| compound | space group | case | method | ionization potential [eV] |
|---|---|---|---|---|
| TlPb2(BO3)F2 (10-14) surface | R32 | from the bulk band edges | ML-HSE06 | 6.07 |
| BaTiO3 | P212121 | (100) surface, from the bulk band edges | ML-r2SCAN | 5.77 |